an ML model of an optimally tuned hybrid with spin-orbit coupling gives RaO (P42/mmc) an estimated E_gap of 2.96 eV.

ML-HSE06 gives H2BOF3·H2O (P21/c) an estimated E_gap of 9.70 eV.

ML-HSE06 predicts that Pd2KO3 (R-3m) has an estimated E_gap of 2.19 eV.

ML-HSE06 gives CrZr6I12 (R-3) an estimated E_gap of 1.32 eV.

ML-HSE06 predicts that LuTlO3 (R3c) has an estimated E_gap of 2.26 eV.

ML-HSE06 gives CuBaAsS3 (Pbam) an estimated E_gap of 2.25 eV.

ML-HSE06 predicts that LaGaN2 (P21/c) has an estimated E_gap of 3.17 eV.

ML-HSE06 gives Ge2VSe4 (R-3m) an estimated E_gap of 0.00 eV.

ML-HSE06 gives Al2MgGeN4 (Pc) an estimated E_gap of 4.82 eV.

ML-HSE06 gives TiTl8O6 (R-3) an estimated E_gap of 1.56 eV.

ML-HSE06 gives Ac4N2Po3 (C2/m) an estimated E_gap of 1.35 eV.

ML-HSE06 predicts that Ca5Sb2As (Pnma) has an estimated E_gap of 0.64 eV.

ML-HSE06 predicts that C15F10NbClO (P-1) has an estimated E_gap of 2.39 eV.

ML-HSE06 predicts that SrMgSn2O6 (R-3) has an estimated E_gap of 4.65 eV.

ML-HSE06 predicts that Ca5ZnWS3O18 (R3) has an estimated E_gap of 5.10 eV.

ML-HSE06 gives C5H3CsN5O2 (C2/c) an estimated E_gap of 3.48 eV.

ML-HSE06 gives NdRbP4O12 (P21/c) (remark: 4f levels left out) an estimated E_gap of 7.56 eV.

ML-HSE06 predicts that BaB2F8 (Fddd) has an estimated E_gap of 10.31 eV.

ML-HSE06 gives CoBe31O32 (Fmm2) an estimated E_gap of 5.32 eV.

ML-HSE06 gives NdLaAsHO2 (Cmcm) (remark: 4f levels left out) an estimated E_gap of 1.06 eV.

ML-GW (G₀W₀@HSE06) predicts that Y3InTe6 (Cmc21) has an estimated E_gap of 1.81 eV.

ML-HSE06 gives NbFeSe4 (Pmn21) an estimated E_gap of 0.00 eV.

ML-HSE06 predicts that BiTiSr2As2O12 (Cmc21) has an estimated E_gap of 0.77 eV.

ML-HSE06 gives LuTl3Se3 (P21/m) an estimated E_gap of 1.19 eV.

ML-HSEsol predicts that Zr7Ag32SiTe32 (I-42m) has an estimated E_gap of 1.50 eV.

ML-HSE06 predicts that CdBaF4 (I41/amd) has an estimated E_gap of 6.26 eV.

ML-HSE06 gives Sc3Mn2CoBi3 (Aea2) an estimated E_gap of 0.00 eV.

ML-HSE06 gives Au2NaPSe4 (P-1) an estimated E_gap of 1.77 eV.

ML-HSE06 gives GaInSeS2 (P21) an estimated E_gap of 2.64 eV.

ML-HSE06 predicts that Sr2TlSbO6 (P21/c) has an estimated E_gap of 2.31 eV.

ML-HSE06 predicts that ZnGeP (C2/m) has an estimated E_gap of 0.13 eV.

ML-HSE06 gives MnAu2GeSe4 (I-42m) an estimated E_gap of 0.55 eV.